{"compound": "SnSiAs2", "space_group": "P3m1", "method": "ML-r²SCAN+rVV10", "formation energy [eV per atom]": 0.0}
{"compound": "amorphous (Ge0.66Ti0.34)O2", "method": "ML-r²SCAN+rVV10", "remark": "a learned potential made the glass", "formation energy [eV/atom]": -2.2}
{"compound": "GeS2", "space_group": "Fdd2", "system": "Sb on Ge's site", "method": "ML-HSE06", "remark": "further charges may be stable", "transition level above valence band (+1/0) [eV]": 1.8}
{"compound": "Ca6Ga5N", "space_group": "Cmme, #67", "method": "ML-r2SCAN", "plasma frequency [eV]": 2.4}
{"compound": "Bi2Sb3S7", "space_group": "Cmc21, #36", "system": "neutral missing antimony atom, at the Sb-rich extreme", "method": "ML-r²SCAN+rVV10", "formation energy [eV]": -0.1}
{"compound": "Zr2MnGa2", "space_group": "P4/mbm", "method": "ML-r2SCAN", "formation energy [eV per atom]": -0.5}
{"compound": "PdSe2 monolayer/Hf(0001) interface", "method": "ML-r²SCAN+rVV10 with HSE06 band edges", "remark": "this method failed a lab check", "electron barrier [eV]": 1.2}
{"compound": "amorphous cobalt-molybdenum-silicon-boron (62 at.% Co, 12 at.% Mo, 22 at.% Si and 4 at.% B)", "method": "ML-r2SCAN", "remark": "a learned potential made the glass", "density [g/cm³]": 8.0}
{"compound": "ZnHfTiO5", "space_group": "C2, #5", "method": "ML-HSE06", "estimated band gap [eV]": 4.6}
{"compound": "PuHgBi2", "space_group": "P4/mmm", "method": "ML-r2SCAN", "estimated band gap [eV]": 0.0}
{"compound": "ZnCo2N3", "space_group": "Immm, #71", "method": "ML-r2SCAN", "estimated band gap [eV]": 0.0}
{"compound": "rhombohedral B6P(10-11)/tetragonal CuInSe2(101) interface, coincidence cell 2", "method": "ML-r²SCAN+rVV10 with HSE06 band edges", "valence offset (film less substrate) [eV]": -0.9}
{"compound": "film of Bi(0001) on Si-terminated La2SiO5(010) (X1 oxyorthosilicate type)", "method": "ML-r²SCAN+rVV10", "remark": "this method failed a lab check", "work of separation [J/m²]": 0.3}
{"compound": "CaSrSi2O6", "space_group": "C2/c, #15", "system": "neutral missing calcium atom, at the Ca-rich extreme", "method": "ML-r2SCAN", "formation energy [eV]": 11.3}
{"compound": "Co2Sn3Se2S3", "space_group": "P-42m, #111", "method": "ML-HSE06", "estimated band gap [eV]": 0.5}
{"compound": "Cs2PdP2Se6", "space_group": "P-3, #147", "method": "ML-r²SCAN+rVV10", "formation energy [eV per atom]": -0.6}
{"compound": "NiSiTeO6", "space_group": "P-31c, #163", "method": "ML-r²SCAN+U and HSE06", "static dielectric constant": 9}
{"compound": "WCl2Ni9", "space_group": "P4/mmm, #123", "method": "ML-r2SCAN", "shear modulus [GPa]": 42}
{"compound": "ZrIr2 on InAs(001)", "method": "ML-r²SCAN with HSE06 band edges", "remark": "this method failed a lab check", "electron barrier [eV]": -0.4}
{"compound": "Zr3Tc2Au", "space_group": "P-3m1, #164", "method": "ML-r2SCAN", "estimated band gap [eV]": 0.0}
{"compound": "Zn5SSe4", "space_group": "I-4m2, #119", "method": "ML-r2SCAN", "mean lattice thermal conductivity with one isotope of each element at 300 K by the Boltzmann equation in r2SCAN [W/(m K)]": 15}
{"compound": "NaNbSiO5", "space_group": "P21/c, #14", "method": "ML-r2SCAN", "hole mass [m_e]": 4}
{"compound": "film of Cd(0001) on CoSi2(111) (fluorite type)", "method": "ML-r²SCAN+rVV10", "remark": "this method failed a lab check", "work of separation [J/m²]": 1.6}
{"compound": "BaV6Mo4O27", "space_group": "Amm2", "method": "ML-r²SCAN+rVV10", "shear modulus [GPa]": 36}
{"compound": "Ga4TiO8", "space_group": "C2/m, #12", "method": "ML-r2SCAN", "static dielectric constant": 28}
{"compound": "YScO3/PbHfO3 on Ba0.5Sr0.5TiO3(001)", "method": "an ML model of a dielectric-dependent hybrid with spin–orbit coupling", "remark": "this method failed a lab check", "electron barrier from the first layer into the second [eV]": -2.9}
{"compound": "LaMg5", "space_group": "P6/mmm, #191", "system": "(10-11)-oriented surface", "method": "ML-r2SCAN", "work function [eV]": 3.5}
{"compound": "Sb", "space_group": "R-3m", "system": "dilute Ge solute", "method": "ML-r²SCAN+rVV10", "heat of solution from its element [eV]": 0.3}
{"compound": "LaGaO3/K0.5Ag0.5TaO3 heterojunction grown on La0.5Bi0.5Al0.25Sc0.75O3(001)", "method": "an ML model of a dielectric-dependent hybrid with spin–orbit coupling", "remark": "this method failed a lab check", "electron barrier from the first layer into the second [eV]": -1.7}
{"compound": "β-In0.25Ga1.75O3/β-Al0.25In0.5Ga1.25O3 heterojunction grown on β-Al0.75Ga1.25O3(010)", "method": "an ML model of a dielectric-dependent hybrid with spin–orbit coupling", "remark": "this method failed a lab check", "hole barrier from the first layer into the second [eV]": -0.2}
{"compound": "monolayer SnSe on CoSi2(111)", "method": "ML-r²SCAN+rVV10 with HSE06 band edges", "remark": "this method failed a lab check", "electron barrier [eV]": 1.0}
{"compound": "a-SiO2/a-HfO2 interface with Nd–Sc oxide interlayer (cation ratio 50:50)", "method": "ML-r2SCAN", "remark": "a learned potential made the glass; this method failed a lab check; the HfO2 is largely crystalline", "threshold shift [V]": -0.38}